At the ML-r²SCAN+rVV10 with HSE06 band edges level, zircon-type ZrSiO4 (110) with a cubic FeCo (110) overlayer (remark: this method failed a lab check) shows an n-type barrier height of 1.89 eV. At the ML-r²SCAN+rVV10 with HSE06 band edges level, rhombohedral CuGaO2 (01-12) with a cubic TiRu (100) overlayer (remark: this method failed a lab check) shows an n-type barrier height of 0.76 eV. At the ML-r²SCAN+rVV10 with HSE06 band edges level, orthorhombic InVO4 (011) with a trigonal Sb2Te (0001) overlayer (remark: this method failed a lab check) shows an n-type barrier height of 1.00 eV. According to ML-r²SCAN+rVV10 with HSE06 band edges, Pnma Ni2Si(101) on I4/mmm OsAl2(001) (remark: this method failed a lab check) has an n-type barrier height of 0.52 eV. According to ML-r²SCAN+rVV10 with HSE06 band edges, tetragonal Sm2O2Te (101) with a cubic CoSi2 (110) overlayer (remark: this method failed a lab check; 4f levels left out) has an n-type barrier height of 1.76 eV. According to ML-r²SCAN+rVV10 with HSE06 band edges, tetragonal CdGeAs2 (100) with a CsCl-type NdCd (110) overlayer (remark: this method failed a lab check; 4f levels left out) has an n-type barrier height of -0.04 eV. At the ML-r²SCAN+rVV10 with HSE06 band edges level, cubic ZnS (111)A with a bcc K (111) overlayer, lattice match 3 (remark: this method failed a lab check) shows an n-type barrier height of 0.79 eV. According to ML-r²SCAN+rVV10 with HSE06 band edges, Fd-3m YRh2(100) on C2/m GaVO4(001) (remark: this method failed a lab check) has an n-type barrier height of 0.42 eV.